Estimated by a model fitted to DFT

Compound	Theory	Remark	Result
P-6m2 MoP(10-11) on Fm-3m YP(100)	ML-r2SCAN+rVV10	-	work of separation (WoS) 1.82 J/m^2
tetragonal Mo2N(001) on cubic ZrRu(110)	ML-r2SCAN+rVV10	-	work of separation (WoS) 3.69 J/m^2
Bi(0001) coating on MgSiN2(100)	ML-r2SCAN+rVV10	this method failed its lab check	interfacial cleavage energy 0.63 J/m^2
body-centered cubic K(110) on α-GaF3(01-12)	ML-r2SCAN+rVV10	this method failed a lab check: work of separation	work of separation (WoS) 1.51 J/m^2